Calculated results with some random noise added

Task: estimate the approximate HSE06 result for the Al_Hf-La_Hf complex in HfZrO4 [Pc] (an ordered alloy) (remark: the host may rearrange around Al_Hf–La_Hf(0)).
Answer: position of the 0/-2 level above the VBM 1.35 eV

Q: What does approximate HSE06 give for C on O's site next to In on Ga's site in β-Ga2O3?
A: The thermodynamic charge transition level (-1/-2) from the valence band is 4.12 eV.

Q: What does approximate HSE06 give for an interstitial F atom immediately neighbouring F occupying one O site in monoclinic ZrO2 [P21/c] (remark: F_O–F_i can rearrange into a lower defect; the host may rearrange around F_i(0); F_i can rearrange into a lower defect)?
A: The binding energy (positive if they attract) (between neutral defects) is 4.25 eV.

Task: estimate the approximate HSE06 result for Sn at an In site paired with an extra, interstitial F atom in bixbyite In2O3 [Ia-3] (remark: F_i can rearrange into a lower defect).
Answer: binding energy for all-neutral constituents 1.86 eV